Cs4HfO4 [P21/c]
functional: ML-r2SCAN with spin–orbit coupling
valence spin splitting coefficient α: 0.0000 eV Å

orthorhombic In3NiAl [Pnma]
functional: ML-DFT (r2SCAN)
resistivity times mean free path: 15.9 ×10⁻¹⁶ Ω m²

monoclinic Mg6Au5Ge [P2/m]
functional: ML-DFT (r2SCAN)
interband ε2 (3 eV): 4.06

tetragonal YCoAlIr2 [I-4m2]
functional: ML-DFT (r2SCAN)
interband ε2 (0.5 eV): 52